Surrogate-model predictions

the MoO2 (100)/Pb (111) interface was studied in ML-predicted r²SCAN+rVV10 (remark: this method has passed no lab check, and failed one on pairs that react), where its work of interfacial separation per unit area equals 0.63 J/m^2.
Within ML-predicted r²SCAN+rVV10, HfC (100) on an Ag2GeO3 (001) substrate (remark: this method failed a lab check: work of separation) is found to have an interface separation energy of 2.06 J/m^2.
Within ML-predicted r²SCAN+rVV10, CaAg (001) on a ZnO (0001)A substrate (remark: this method failed a lab check: work of separation) is found to have an interface separation energy of 2.91 J/m^2.
the TiSi (110)/Ce (001) interface was studied in ML-predicted r²SCAN+rVV10 (remark: this method has passed no lab check, and failed one on pairs that react), where its work of interfacial separation per unit area equals 2.46 J/m^2.
Within ML-predicted r²SCAN+rVV10, HfRu (110) on a TiTe2 (0001) substrate is found to have an interface separation energy of 1.94 J/m^2.
Within ML-predicted r²SCAN+rVV10, Ce(111) on HfO2(001) (tetragonal zirconia structure) (remark: this method failed a lab check: a work of adhesion's change between two substrates) is found to have a work of interfacial separation per unit area of 1.91 J/m^2.
the MgTiO3 (10−14)/Ca (001) interface was studied in ML-predicted r²SCAN+rVV10 (remark: this method failed a lab check: a work of adhesion's change between two substrates), where its work of interfacial separation per unit area equals 1.36 J/m^2.
P6422 TaSi2(10-10) on Fm-3m Ir2P(100) was studied in ML-predicted r²SCAN+rVV10, where its interface separation energy equals 5.29 J/m^2.